Estimated by a model fitted to DFT

1. 4H-SiC, substitutional B on the Si sublattice paired with a Li interstitial: ML-estimated HSE06 neutral binding energy 4.13 eV
2. monoclinic HfO2 (P21/c), nearest-neighbour configuration of substitutional Lu on the Hf site and the N_O substitutional defect: estimated HSE06 binding energy, neutral complex from neutral partners 1.63 eV
3. Al2O3 (C2/m), C_i carrying total charge 0, θ-phase: ML-estimated r2SCAN hopping barrier for long-range diffusion 1.57 eV
4. silicon, Pd_Si-V_Si complex: estimated HSE06 (remark: shallow levels aren't counted) -1/-2 thermodynamic level below the CBM 0.32 eV
5. β-Ga2O3, F_i defect adjacent to one Li atom in place of a host Ga atom: estimated HSE06 energy gain upon Li_Ga(+1) + F_i(0) → Li_Ga–F_i(+1) 1.57 eV
6. wurtzite GaN, +5 state of P atom at an interstitial site: ML-estimated r2SCAN activation energy for migration 2.43 eV
7. C (Fd-3m), complex of P on the C site and substitutional Ti on the C sublattice: ML-estimated HSE06 (remark: shallow levels aren't counted) 0/-1 thermodynamic level below the CBM 1.23 eV
8. monoclinic ZrO2, 1NN complex of the Sr_Zr substitutional defect with a single As atom replacing Zr: surrogate HSE06 binding energy (attraction positive) for As_Zr(-3) + Sr_Zr(-2) → As_Zr–Sr_Zr(-5) -0.7 eV
9. cuprite Cu2O, nearest-neighbor pair of zirconium on the copper site and a Ti_Cu substitution: ML-HSE06 (remark: shallow levels aren't counted) +2/+1 level relative to the VBM 1.1 eV